Estimates, from a fitted model

Table. ML-estimated bulk modulus [GPa].
SrH5O9 is 27.2
ScH7CS2NO8 is 25.7
Cd2InS4 is 65
NaSc0.995Mo0.005GeO4 is 100
Dy3MgC is 67
Ti3Al1.1C0.45Ga1.35 is 120
Sc0.27Zr0.73F3.5 is 69
SrNiSi2O6 is 108
TiNbAlSi is 150
Ca4GeP4 is 55
Ti2GaB is 141
S(Co2As)2 (P4_2/mnm) is 140
Zr0.2Hf0.8C0.94 is 236
Ca2Ge0.9Si0.1 is 40.1
DyCo10B6O21 is 155
Zn(BrO3)2 is 20.8